Estimates for ideal, clean interfaces

When YB6(110)/KMgH3(110) is calculated with ML-r2SCAN+rVV10 (remark: this method failed a lab check: work of separation), the work of separation is 2.18 J m-2.
When LuRh2(100)/Ni3Si(100) is calculated with ML-r2SCAN+rVV10, the work of separation is 3.86 J m-2.
We ran ML-r2SCAN+rVV10 on Pm-3m PrCd(110) on Cmcm YSi(111) and found that its work of separation is 1.88 J m-2.
When CoSi(100)/WP2(021) is calculated with ML-r2SCAN+rVV10, the work of separation is 2.09 J m-2.
When RuB2(001)/PrCd(111) is calculated with ML-r2SCAN+rVV10, the work of separation is 3.58 J m-2.
When a Hf(0001)/InTaO4(010) stack is calculated with ML-r2SCAN+rVV10 (remark: this method failed a lab check: a work of adhesion's change between two substrates), the work of separation is 3.33 J m-2.
When P63/mmc MnSb(10-10) on I-42d SiO2(100) is calculated with ML-r2SCAN+rVV10 (remark: this method failed a lab check: work of separation), the work of separation is 1.53 J m-2.
We ran ML-r2SCAN+rVV10 on Ir(100)/Pt3Si(10-1) and found that its work of separation is 4.26 J m-2.
We ran ML-r2SCAN+rVV10 on V2AlC(0001)/MgBe2N2(10-11) (remark: this method failed a lab check: work of separation) and found that its work of separation is 1.7 J m-2.
When Fm-3m PrH2(111) on Fm-3m CaF2(111) is calculated with ML-r2SCAN+rVV10 (remark: this method failed a lab check: work of separation), the work of separation is 0.99 J m-2.
We ran ML-r2SCAN+rVV10 on YPt2(110)/Ru2Si(010) and found that its work of separation is 3.8 J m-2.
When Pd(111)/YPt2(110) is calculated with ML-r2SCAN+rVV10, the work of separation is 3.59 J m-2.
When ThSe(100)/Ge(111) is calculated with ML-r2SCAN+rVV10 (remark: this method failed a lab check: work of separation), the work of separation is 1.65 J m-2.
When Cu3Al(100)/TaN(10-10) [P-62m] is calculated with ML-r2SCAN+rVV10, the work of separation is 3.32 J m-2.
When Dy(10-11)/Er(0001) is calculated with ML-r2SCAN+rVV10, the work of separation is 2.2 J m-2.
When TaSb2(10-1)/Zr(10-10) is calculated with ML-r2SCAN+rVV10, the work of separation is 2.6 J m-2.
When Immm V3B4(001) on P-3m1 MgCl2(0001) is calculated with ML-r2SCAN+rVV10 (remark: this method failed a lab check: work of separation), the work of separation is 0.55 J m-2.
When Pnma IrSi(011) on P42/mnm RuO2(101) is calculated with ML-r2SCAN+rVV10, the work of separation is 2.19 J m-2.
When Cs(110)/Pd4S(001) is calculated with ML-r2SCAN+rVV10, the work of separation is 1.38 J m-2.
We ran ML-r2SCAN+rVV10 on TaRu(101)/Ho(0001) and found that its work of separation is 3.56 J m-2.
We ran ML-r2SCAN+rVV10 on Pt(100)/Ni3Se2(10-11) and found that its work of separation is 2.51 J m-2.
When I4/mmm ZrAl3(101) on Fm-3m CaS(100) is calculated with ML-r2SCAN+rVV10 (remark: this method failed a lab check: work of separation), the work of separation is 0.77 J m-2.
We ran ML-r2SCAN+rVV10 on HfW2(100)/IrGe(011) and found that its work of separation is 4.66 J m-2.
We ran ML-r2SCAN+rVV10 on Ga(111)/AuSn4(001) and found that its work of separation is 1.2 J m-2.
When Fm-3m PbS(100) on P4mm BaTiO3(110) is calculated with ML-r2SCAN+rVV10, the work of separation is 0.64 J m-2.
When Cu3Sn(021)/IrSi(010) is calculated with ML-r2SCAN+rVV10, the work of separation is 2.66 J m-2.
When Sr(0001)/SnS2(0001) is calculated with ML-r2SCAN+rVV10 (remark: this method failed a lab check: work of separation), the work of separation is 1.67 J m-2.
When NbIr3(110)/AlSb(110) is calculated with ML-r2SCAN+rVV10 (remark: this method failed a lab check: work of separation), the work of separation is 3.29 J m-2.
When MoSe2(0001)/PtF4(100) is calculated with ML-r2SCAN+rVV10, the work of separation is 0.63 J m-2.
When a Ta(110)/zinc blende-type SiC(110) stack is calculated with ML-r2SCAN+rVV10 (remark: this method failed its lab check), the work of separation is 4.07 J m-2.
When Fd-3m ZrMo2(110) on Pm-3m ErMg(110) is calculated with ML-r2SCAN+rVV10, the work of separation is 3.38 J m-2.
When Hf2Si(101)/Y5Ge3(10-10) is calculated with ML-r2SCAN+rVV10, the work of separation is 3.03 J m-2.